Learned estimates of DFT results for known or invented materials.

Calculations on Al1 Cu2 Gd1 O4 in #164 with ML-DFT (r2SCAN) yield a low-frequency dielectric constant of 11.5.

With ML-DFT (r2SCAN), we obtain for Co9 Nb2 Y1 in #166 an ω_p of 2.58 eV.

Calculations on NbAs in I41/a with ML-r²SCAN+rVV10 yield a formation energy from the elements of -0.73 eV atom⁻¹.

Calculations on Au3 Ir4 Rh2 in #12 with ML-DFT (r2SCAN) yield a formation energy from the elements of 0.13 eV atom⁻¹.

Calculations on Ba3 O6 Ru1 in #148 with ML-hybrid DFT (HSE06) yield a predicted bandgap energy of 0.77 eV.

With ML-DFT (r2SCAN), we obtain for Ba2Sr2Cd2MoO9 in P-1 a low-frequency dielectric constant of 32.1.

With ML-r²SCAN+rVV10, we obtain for the (102) surface of Cu4TiSe4 in I-42m a surface energy σ of 0.61 J/m^2.

With ML-r²SCAN with HSE06 band edges, we obtain for interstitial Mg in Mg10 N4 S13 in #8 (remark: further charges may be stable) a (0/−1) level relative to the valence band maximum of 2.38 eV.

Calculations on Fe1 O1 Si4 in #98 with ML-DFT (r2SCAN) yield an ω_p of 1.25 eV.

Calculations on Ag (111)/BaNb2O6 (010) with ML-r²SCAN+rVV10 (remark: this method failed a lab check) yield a work of separation of 0.60 J/m^2.

With ML-r²SCAN on a learned potential's paths, we obtain for C migration by the vacancy mechanism in Ti4GaC2As in P-6m2 (path: the easiest) an E_m of 3.25 eV.

Calculations on LaC2 on Si(001) with ML-r²SCAN with HSE06 band edges (remark: this method failed a lab check) yield a φ_Bn of 0.23 eV.

Calculations on the NiAl (110)/1L-MoTe2 junction with ML-r²SCAN+rVV10 with HSE06 band edges (remark: this method failed a lab check) yield a φ_Bn of 0.54 eV.

With ML-hybrid DFT (HSE06), we obtain for RbPbBiBr6 in P-31c a predicted bandgap energy of 3.97 eV.

Calculations on Al3 Ca3 Nb1 O14 Zr2 in #150 with ML-hybrid DFT (HSE06) yield a formation energy from the elements of -3.24 eV atom⁻¹.

With ML-r²SCAN+rVV10 with HSE06 band edges, we obtain for a TiO2 (100) [P42/mnm]/ZnGeO3 (0001) stack a hole barrier from the film into the substrate of -1.18 eV.

Calculations on Ca9 F11 N3 O2 in #9 with ML-r²SCAN+rVV10 yield an electron band mass of 6.4 mₑ.

With ML-DFT (r2SCAN), we obtain for InB4O6 in R-3 a bulk modulus B_0 of 33.0 GPa.

Calculations on a neutral Ba vacancy in Zr7TaBa12 in Pm (Ba-rich) with ML-DFT (r2SCAN) yield a ΔE_f of 0.97 eV.

Calculations on Li2S (111) contacted by ErSb (100) with ML-r²SCAN+rVV10 with HSE06 band edges (remark: this method failed a lab check; 4f levels left out) yield a φ_Bn of 2.07 eV.

Calculations on the (001) surface of Ba1 Ge2 in #63 with ML-DFT (r2SCAN) yield a surface energy σ of 0.48 J/m^2.

With ML-r²SCAN+rVV10 with HSE06 band edges, we obtain for the NiSi2 (110)/1L-GeSe junction (remark: this method failed a lab check) a φ_Bn of 1.09 eV.

Calculations on Sc1 Zr5 in #189 with ML-DFT (r2SCAN) yield an ω_p of 3.14 eV.

With ML-DFT (r2SCAN), we obtain for Al3 Fe3 Ga3 Si3 Sr4 in #225 an ω_p of 1.73 eV.

With ML-r²SCAN+rVV10, we obtain for the (10-10) surface of Ba3 Cr2 S6 in #167 an E_vac − E_VBM of 3.63 eV.

With ML-DFT (r2SCAN), we obtain for Ag4 Au5 Mg1 in #123 an ω_p of 7.79 eV.

With ML-DFT (r2SCAN), we obtain for As10 Ge7 Ra1 in #1 an electron band mass of 0.31 mₑ.

Calculations on the Fe (100)/1L-WSi2N4 junction with ML-r²SCAN+rVV10 yield an unrelaxed work of separation W_sep of 0.44 J/m^2.

With ML-r²SCAN+rVV10, we obtain for the (010) surface of TeO3 in Pnma an E_vac − E_VBM of 8.77 eV.

With ML-DFT (r2SCAN), we obtain for Co1 Mn1 Ni1 O4 in #74 a predicted bandgap energy of 0.28 eV.

Calculations on the In0.875Ga0.125As0.375P0.625–In0.0625Al0.875Ga0.0625As heterointerface, coherently strained to (001)-oriented GaAs with ML-HSE06+SOC (remark: this method failed a lab check) yield an electron barrier from the first layer into the second layer of 0.50 eV.

Calculations on the (111) surface of Nd2CaTiO6 in P21/c with ML-r²SCAN+rVV10 (remark: 4f levels left out) yield an E_vac − E_VBM of 5.92 eV.